Tl8Hg3At3Br11 (space group Pnma) by ML-r²SCAN + SOC → r2SCAN gap with the coupling 1.75 eV